{"formula": "orthorhombic Au5Pt4P (122) surface", "sg": "Amm2, No. 38", "xc": "ML-DFT-r2SCAN", "work function [eV]": 5.36}
{"formula": "hexagonal Ni3Sc2Si (10-10) surface", "sg": "P6_3/mmc, No. 194", "xc": "ML-DFT-r2SCAN", "work function [eV]": 3.59}
{"formula": "tetragonal Cu4Nb5Ge4 (121) surface", "sg": "I4/m, No. 87", "xc": "ML-DFT-r2SCAN", "work function [eV]": 4.56}
{"formula": "Ca3SnO", "sg": "Pm-3m", "case": "(211) surface", "xc": "ML-r2SCAN+rVV10", "work function [eV]": 2.43}